Predictions of a model fitted to DFT (not simulated directly).

crystal, symmetry, functional, imaginary part of the interband dielectric function at 1 eV
W11Mo5Bi5Re, "Cmm2, orthorhombic", ML-r2SCAN, 31.8